Properties predicted by machine learning for possibly hypothetical materials:

Compound; Space group; Case; Theory; Remark; Result
lithium hafnium antimonide LiHf3Sb4; C2/m, #12; (10-1) slab; ML-r²SCAN; -; workfunction 4.21 eV
rubidium gold germanide Rb3AuGe4; Pmmn, #59; Sb dopant on a Ge site, defect formation energy minimized over growth conditions; ML-r2SCAN with HSE06 band edges; further charges may be stable; formation energy for EF in the middle of the band gap 0.45 eV
Sr-Pt compound Sr4Pt; Pm-3m, #221; (210) slab; ML-RPBE; -; DFT-RPBE adsorption energy E_ads of H -0.50 eV
a-Si0.8Al0.2O1.63N0.18 deposited on GaN; -; -; ML-r2SCAN with hybrid band edges; "a learned potential made the glass; this method failed a lab check"; ΔEc (Si0.8Al0.2O1.63N0.18 minus GaN) 3.79 eV
Ba4MgAlGe6Bi2Au12; P-4m2; -; ML-r²SCAN; -; formation enthalpy -0.49 eV atom⁻¹
a-Tb0.7Mg0.3O0.98N0.25 deposited on GaN; -; -; ML-r2SCAN with hybrid band edges; "a learned potential made the glass; this method failed a lab check; 4f levels left out"; ΔEc (Tb0.7Mg0.3O0.98N0.25 minus GaN) 0.89 eV
potassium lead oxide K6PbO4; P6_3mc, #186; -; ML-HSE06; -; estimated band gap Eg 2.71 eV
KCl(100) on an InGaAs2(100) [zincblende (110)] substrate; -; -; ML-r2SCAN+rVV10; this method failed a lab check; work per unit area to separate the interface into two free surfaces 0.23 J/m2
Na3Ac4LiSe6S2; P1; -; ML-r²SCAN; -; formation enthalpy -2.03 eV atom⁻¹
Nb; Im-3m, #229; isolated Sn solute atom; ML-r²SCAN; -; E_sol relative to the pure solute element -0.80 eV
LaB6 on Ga2AsP(001); -; -; ML-r2SCAN with HSE06 band edges; this method failed a lab check; barrier height ΦBn 0.90 eV
silver nickel fluoride AgNiF3; R-3, #148; neutral F-site vacancy, at the F-rich extreme; ML-r²SCAN; -; E_form 4.40 eV
SrSn(PO4)2(11-2); C2/m, #12; -; ML-r²SCAN; -; γ_surf 0.76 J/m2
gadolinium platinum oxide Gd2Pt2O7; Pnma, #62; 300 K; ML-r²SCAN; -; lattice thermal conductivity without isotope scattering 9.8 W/(m K)
Ga0.16Ge0.13Sb0.21Te0.43Se0.07 glass; -; -; ML-r2SCAN+D3; a learned potential made the glass; energy of formation (E_form) -0.11 eV atom⁻¹
Sc0.51Si0.49O1.745 glass; -; -; an ML model of a learned potential; -; mass density ρm 2.99 g/cc